Estimated by a model fitted to DFT

cubic Ni<sub>3</sub>Ge(100) on a tetragonal Ta<sub>4</sub>N<sub>5</sub>(001) substrate
functional: ML-predicted r²SCAN+rVV10
work of separation: 3.6 J/m²

Pbam Ti9Se2(010) on Cmcm ZrSi(001)
functional: ML-predicted r²SCAN+rVV10
work of separation: 2.32 J/m²

tetragonal Ba<sub>2</sub>PbO<sub>4</sub>(112) on a zinc-blende AlSb(110) substrate
functional: ML-predicted r²SCAN+rVV10
work of separation: 2.06 J/m²

cubic GaAs(110) on a cubic ErAuSn(110) substrate
functional: ML-predicted r²SCAN+rVV10
work of separation: 1.47 J/m²